Machine-learning estimates, not calculations

{"formula": "HfPdSn(110) (F-43m) covered by CdTe(100) (F-43m)", "xc": "surrogate r²SCAN+rVV10", "separation work [J/m²]": 1.62}
{"formula": "Sr3GeO(100) (Pnma) covered by LiZnP(110) (F-43m)", "xc": "surrogate r²SCAN+rVV10", "separation work [J/m²]": 0.95}